Neural-network predictions for known or invented materials (not simulated directly):

crystal & symmetry & method & formation energy [eV per atom] \\
\hline
TaNb$_{3}$Ga$_{3}$GeSb$_{4}$ & I4$_{1}$/a & ML-r2SCAN & -0.31 \\